Formula & Symmetry & Method & Transverse sound speed [km/s] \\
\hline
Ca3NiAu2Zn3 & Cmmm & ML-r²SCAN & 1.80 \\
NbCuGaAg & Pmmm & ML-r²SCAN & 2.39 \\
Rb$_2$Th(AsO$_4$)$_2$ & I4$_1$/amd & ML-r²SCAN & 2.40 \\
Y$_2$Ge & C2/m & ML-r²SCAN & 2.84 \\
TaNb$_8$ & I4/mmm & ML-r²SCAN & 1.71 \\
NiMn2Co & Fm-3m & ML-r²SCAN & 3.51 \\
ordered CoGe$_{0.5}$Si$_{1.5}$ & R$\bar{3}$m & ML-r²SCAN & 3.18 \\
Ru$_2$FeSe$_2$ & P4/mbm & ML-r²SCAN & 2.16 \\
AcYbSe3 & Cmcm & ML-r2SCAN+rVV10 & 1.86 \\
Ba$_2$YGaTe$_5$ & Cmc2$_1$ & ML-r2SCAN+rVV10 & 1.77 \\
Ru$_{11}$Ge$_5$ & P4/mmm & ML-r²SCAN & 3.24 \\
Sr$_7$CaV$_2$O$_{12}$ & R32 & ML-r²SCAN & 3.51 \\
ordered MgSb$_{0.5}$As$_{1.5}$ & I$\bar{4}$m2 & ML-r2SCAN+rVV10 & 2.19 \\
Ca4TiIn6Ga & P3m1 & ML-r²SCAN & 2.31 \\
Nb2WGa9 & P4/mmm & ML-r²SCAN & 2.88 \\
Ti$_3$Co$_8$Ga & Cm & ML-r²SCAN & 2.78 \\
Ti$_5$MnRu$_6$ & Immm & ML-r²SCAN & 3.53 \\
In$_6$ON$_5$ & C2/m & ML-r²SCAN & 3.25 \\
Ta$_8$Mo & I4/mmm & ML-r²SCAN & 2.05 \\
WGe$_3$ & Pm$\bar{3}$m & ML-r²SCAN & 3.13 \\
Sc$_2$Mg$_2$C & P6mm & ML-r²SCAN & 3.90 \\
Sc2B3 & Cmcm & ML-r²SCAN & 6.36 \\
Ca$_6$N$_3$ClF$_2$ & P$\bar{3}$m1 & ML-r²SCAN & 3.97 \\
YAl(BO$_3$)$_2$ & Iba2 & ML-r²SCAN & 4.54 \\